Task: estimate the ML-r2SCAN+rVV10 result for Rb6AlSb3 (P2_1/m) (remark: without LO-TO splitting).
Answer: maximum zone-center phonon frequency (no LO-TO splitting) 339 cm-1

Task: estimate the ML-r2SCAN meta-GGA result for the dilute limit of Ba doping in Ir (iridium) (Fm-3m).
Answer: enthalpy of solution from the pure element 5.51 eV

Task: estimate the ML-r2SCAN+rVV10 result for TiTa2Te6 (C2/m).
Answer: enthalpy of formation -0.53 eV/atom

Q: What does ML-r2SCAN meta-GGA give for La2Nb2O7Br2 (P42/m)?
A: The electron effective mass is 1.98 m_e.

Task: estimate the ML-r2SCAN meta-GGA result for the dilute limit of Ir doping in Ti (titanium) (P6/mmm).
Answer: enthalpy of solution from the pure element -1.47 eV

Q: What does ML-r2SCAN and r2SCAN+rVV10 give for YAgThTe4 (P31m)?
A: The static dielectric constant is 14.4.

Task: estimate the ML-r2SCAN meta-GGA result for the (011) facet of ZnAlBO4 (Pnma).
Answer: γ_surf 1.28 J/m2

Task: estimate the ML-r2SCAN+rVV10 result for B2H3KBr4O4 (P2_1/c).
Answer: modulus of rigidity 6.5 GPa

Q: What does ML-r2SCAN meta-GGA give for F in Al at 650 K?
A: The ΔG_seg at grain boundaries is -0.74 eV.

Q: What does ML-r2SCAN meta-GGA give for LaCu2F6 (C2/m)?
A: The enthalpy of formation is -2.79 eV/atom.

Task: estimate the ML-r2SCAN meta-GGA result for the (10-11) facet of BaMg2As2 (P-3m1).
Answer: valence band maximum below the vacuum level 3.77 eV

Q: What does ML-r2SCAN+U give for the (011) facet of CrRhO4 (P2_1/c)?
A: The workfunction is 6.49 eV.